## Cs2LiHf3Cu5S10 (Cm)
ML-r2SCAN results
electronic permittivity by r2SCAN: 6.48

## MnTaTe(211) surface (F-43m)
ML-r2SCAN results
surface energy: 1.92 J/m2

## LaCu2Pd2 (I4/mmm)
ML-r2SCAN results
bulk modulus: 112 GPa

## neodymium tantalate (P2)
ML-r²SCAN+rVV10, averaged at 300 K results
mean hole mass: 2.94 mₑ

## C8H18N8O4S2 (P3_221)
ML-r2SCAN results
static dielectric constant: 4.21

## WO2 (P63/mmc), Ta on W's site
ML-r²SCAN+rVV10 with HSE06 band edges results
remark: further charges may be stable
transition level above valence band (+1/0): 0.02 eV

## Sc3Ni2Ga3 (Cmcm)
ML-r2SCAN results
resistivity at 300 K: 53 μΩ cm

## La2TiO5 (Cmcm)
ML-r2SCAN results
electronic permittivity: 4.18

## sodium zinc orthosilicate (P2/c)
ML-r²SCAN+U results
predicted band gap: 3.71 eV

## amorphous Al–Mg–O (33.7 at.% Al, 7.9 at.% Mg and 58.4 at.% O)
ML-r2SCAN results
remark: a learned potential made the glass
formation energy: -3.07 eV/atom

## MgAl2SiO4(OH)4 (I4_1/a)
ML-r2SCAN results
hole mass: 7.6 m_e

## Ti16O31S(111) surface (Fmm2)
ML-r2SCAN results
surface energy: 0.90 J/m2